Values estimated by a neural network for possibly hypothetical materials (not first-principles results):

Task: estimate the ML-r2SCANh result for Bi2 F22 Ga3 In9 S1 (P$\bar{1}$) (remark: without LO-TO splitting).
Answer: highest phonon wavenumber at q = 0 (without LO–TO splitting) 543 cm^-1

Task: estimate the ML-DFT-r2SCAN result for Ag1 Ga13 La6 Pt3 Y3 (C2) (remark: without LO-TO splitting).
Answer: highest phonon wavenumber at q = 0 (without LO–TO splitting) 217 cm^-1

Task: estimate the ML-DFT-r2SCAN result for Ba2 Eu1 O6 Pa1 (P2$_1$/c) (remark: without LO-TO splitting).
Answer: highest phonon wavenumber at q = 0 (without LO–TO splitting) 684 cm^-1

Task: estimate the ML-r2SCAN+rVV10 result for As2 In4 Se3 (C2) (remark: without LO-TO splitting).
Answer: highest phonon wavenumber at q = 0 (without LO–TO splitting) 241 cm^-1

Task: estimate the ML-PBE0 result for Gd1 O6 Sb1 Zr1 (P312) (remark: without LO-TO splitting).
Answer: highest phonon wavenumber at q = 0 (without LO–TO splitting) 693 cm^-1

Task: estimate the ML-r2SCAN+rVV10 result for calcium selenogallate (C2/m) (remark: without LO-TO splitting).
Answer: highest phonon wavenumber at q = 0 (without LO–TO splitting) 303 cm^-1

Task: estimate the ML-r2SCANh result for Cu2 S7 W1 (P2$_1$) (remark: without LO-TO splitting).
Answer: highest phonon wavenumber at q = 0 (without LO–TO splitting) 550 cm^-1

Q: What does ML-r2SCAN+U give for Ti(SO3)2 (P21/c) (remark: without LO-TO splitting)?
A: The highest phonon wavenumber at q = 0 (without LO–TO splitting) is 1089 cm^-1.

Q: What does ML-r2SCAN+rVV10 give for Cd1 Hg2 Mo3 O18 Se3 (P$\bar{4}$2$_1$m) (remark: without LO-TO splitting)?
A: The highest phonon wavenumber at q = 0 (without LO–TO splitting) is 981 cm^-1.

Q: What does ML-DFT-r2SCAN give for ordered Cs$_{0.5}$Rb$_{0.5}$ScO$_2$ (P4mm) (remark: without LO-TO splitting)?
A: The highest phonon wavenumber at q = 0 (without LO–TO splitting) is 687 cm^-1.

Task: estimate the ML-r2SCAN+U+rVV10 result for Cl6 Cr2 Fe3 O10 (P2$_1$/c) (remark: without LO-TO splitting).
Answer: highest phonon wavenumber at q = 0 (without LO–TO splitting) 933 cm^-1

Q: What does ML-DFT-r2SCAN give for K9Pr2Cd3H21 (P321) (remark: without LO-TO splitting)?
A: The highest phonon wavenumber at q = 0 (without LO–TO splitting) is 1518 cm^-1.